At the ML-DFT (r2SCAN) level, amorphous Si79Sc10Ti11 oxide (remark: a learned potential made the glass) shows a formation energy of -3.0 eV per atom.
At the ML-DFT (r2SCAN) level, amorphous Sc51Ga41La8 oxide (remark: a learned potential made the glass) shows a formation energy of -3.0 eV per atom.
According to ML-r2SCAN+D3, non-crystalline Si0.05Sb0.48Te0.08Se0.33S0.06 (remark: a learned potential made the glass) has a formation energy of -0.1 eV per atom.
At the ML-r2SCAN+D3 level, non-crystalline Ge0.26S0.74 (remark: a learned potential made the glass) shows a formation energy of -0.2 eV per atom.